Output of a DFT surrogate for materials that may not exist (not simulated directly)

We ran ML-DFT-r2SCAN on Br6Fr2LiTl (Fm-3m) and found that its r2SCAN band gap before spin-orbit correction is 0.96 eV.
When Br2Cl3Na5 (C2/m) is calculated with ML-DFT-r2SCAN, the r2SCAN band gap before spin-orbit correction is 5.27 eV.
We ran ML-DFT-r2SCAN on Cr3O12STl2 (P2_1/c) and found that its r2SCAN band gap before spin-orbit correction is 2.25 eV.
When C8H12CdN6O4S2 (P2_1/c) is calculated with ML-DFT-r2SCAN, the r2SCAN band gap before spin-orbit correction is 3.42 eV.